Crystal  Method  Interfacial energy γ [J m-2]
α-Ga2O3(11-20) with a molybdenum mononitride overlayer  ML-r2SCAN  -3.14
c-BN(110) with an YCu5 overlayer  ML-r2SCAN  3.17
O-terminated diamond(110) with a ScAg overlayer  ML-r2SCAN  -4.80
Mo3Os on GaN(10-10)  ML-r2SCAN  2.14
InGaP2(001) with a ScNi overlayer  ML-r2SCAN  -1.09
NbH2 on CdSe(000-1)  ML-r2SCAN  0.55
6H-SiC(0001) with a molybdenum monoboride overlayer  ML-r2SCAN  2.44
AlGaN2(0001) with a Hf3Rh5 overlayer  ML-r2SCAN  1.74